Task: estimate the ML-r²SCAN+rVV10 with HSE06 band edges result for Hf-ended SrHfO3(101) (orthorhombic perovskite structure) covered by Cu(111).
Answer: electron Schottky barrier 2.67 eV

Task: estimate the ML-r²SCAN+rVV10 result for amorphous 77.8SiO2–8.1P2O5–14.1ZnO (mol%) (remark: a learned potential made the glass).
Answer: per-atom formation energy -2.73 eV atom⁻¹

Task: estimate the ML-HSE06+SOC result for the Si0.28125Ge0.71875–Ge0.96875Sn0.03125 heterointerface on a (001) Si0.28125Ge0.71875 substrate (remark: this method failed a lab check).
Answer: conduction band offset of Ge0.96875Sn0.03125 with respect to Si0.28125Ge0.71875 0.03 eV

Task: estimate the ML-r²SCAN+rVV10 result for MgAl2O4(001) (spinel structure) covered by TiN(001) (remark: this method failed a lab check).
Answer: ideal work of separation 1.03 J/m2